Surrogate-model predictions

At the ML-estimated r²SCAN+rVV10 level, NbN(101̄0) (P6̄m2) on BiInO₃(010) (Pna2₁) (remark: this method failed a lab check: work of separation) shows an ideal work of separation (W_sep) of 1.29 J m⁻². According to ML-estimated r²SCAN+rVV10, BN(0001) (P6₃/mmc) on ZnS(111)B (F4̄3m) has an ideal work of separation (W_sep) of 0.36 J m⁻². According to ML-estimated r²SCAN+rVV10, Pt(111) (Fm3̄m) on ThNiSn(100) (F4̄3m) (remark: this method failed a lab check: work of separation) has an ideal work of separation (W_sep) of 3.6 J m⁻². At the ML-estimated r²SCAN+rVV10 level, Cmc21 WP2(010) on Immm Rb2PtS2(001) (remark: this method failed a lab check: work of separation) shows an ideal work of separation (W_sep) of 0.53 J m⁻². At the ML-estimated r²SCAN+rVV10 level, Bi₂OS₂(001) (P4/nmm) on ZnTe(100) (F4̄3m) shows an ideal work of separation (W_sep) of 0.34 J m⁻². According to ML-estimated r²SCAN+rVV10, R-3m PdCoO2(0001) on P-3m1 Ge2Sb2Te5(0001) (remark: this method failed a lab check: work of separation) has an ideal work of separation (W_sep) of 2.43 J m⁻². At the ML-estimated r²SCAN+rVV10 level, Pnma IrSi(011) on Fm-3m ScS(100) shows an ideal work of separation (W_sep) of 2.12 J m⁻². At the ML-estimated r²SCAN+rVV10 level, Gd₂BiO₂(001) (I4/mmm) on NdB₃O₆(101̄) (C2/c) (remark: this method failed a lab check: work of separation) shows an ideal work of separation (W_sep) of 1.71 J m⁻². At the ML-estimated r²SCAN+rVV10 level, SrPd₅(0001) (P6/mmm) on Ta₂C(0001) (P3̄m1) shows an ideal work of separation (W_sep) of 5.46 J m⁻². At the ML-estimated r²SCAN+rVV10 level, Ti₄O₅(100) (I4/m) on LaOF(001) (P4/nmm) (remark: this method failed a lab check: work of separation) shows an ideal work of separation (W_sep) of 1.55 J m⁻². According to ML-estimated r²SCAN+rVV10, MgGeP₂(101) (I4̄2d) on MnO₂(110) (P4₂/mnm) has an ideal work of separation (W_sep) of 1.76 J m⁻². According to ML-estimated r²SCAN+rVV10, Pa(110) (I4/mmm) on V₂AlC(101̄0) (P6₃/mmc) has an ideal work of separation (W_sep) of 3.24 J m⁻². According to ML-estimated r²SCAN+rVV10, Pd(111) (Fm3̄m) on LaOS(110) (Cmce) (remark: this method failed a lab check: work of separation) has an ideal work of separation (W_sep) of 1.47 J m⁻². According to ML-estimated r²SCAN+rVV10, Ta₄N₅(100) (I4/m) on BaAgP(101̄0) (P6₃/mmc) (remark: this method failed a lab check: work of separation) has an ideal work of separation (W_sep) of 1.02 J m⁻². At the ML-estimated r²SCAN+rVV10 level, I4/mcm Pt3Ge(112) on F-43m GaP(110) (remark: this method failed a lab check: work of separation) shows an ideal work of separation (W_sep) of 2.25 J m⁻². At the ML-estimated r²SCAN+rVV10 level, P42/mnm SnO2(110) on Fm-3m Na2S(110) shows an ideal work of separation (W_sep) of 1.06 J m⁻².